These calculated values have been blurred a little, so none is exact.

In the approximate r²SCAN description of C on O's site next to C on O's site in HfZrO4 (Pc, an ordered alloy) (remark: a level of C_O–C_O may be missing), the metastable ε(3-/4-) − E$_v$ is 3.18 eV.
For a system consisting of silicon contacted by amorphous Pt$_{0.50}$Si$_{0.50}$ (sample 1) with Sb in place of Si at site 1 of plane 2 (4 neighboring Si atoms), the approximate HSE06 + spin-orbit coupling electron Schottky barrier shift Δφ$_{Bn}$ is about -0.6 eV.
Checked the approximate dielectric-dependent hybrid + spin-orbit coupling hole barrier from the first layer into the second layer for β-Al1.5In0.5O3/β-Ga2O3 on β-Al1.5In0.5O3(001) (remark: this method failed a lab check: barrier for holes) and got about -0.35 eV.
The binding energy (neutral defects, > 0 is attractive) that approximate HSE assigns to a defect pair of zirconium-site tantalum and zirconium-site gallium (Ta$_\text{Zr}$–Ga$_\text{Zr}$) in monoclinic ZrO$_2$ is about 4.28 eV.
For a defect pair of interstitial hydrogen and oxygen-site nitrogen (H$_\text{i}$–N$_\text{O}$) in polar orthorhombic HfO$_2$ (Pca2$_1$), we find the approximate HSE metastable E$_c$ − ε(4+/3+) to be 4.86 eV.
Property: binding energy (Ge$_\text{Si}$[0] + S$_\text{Si}$[1+] -> (Ge$_\text{Si}$–S$_\text{Si}$)[1+], > 0 is attractive); system: a defect pair of substitutional sulfur and substitutional germanium (S$_\text{Si}$–Ge$_\text{Si}$) in Si; approximate HSE value: 0.4 eV.
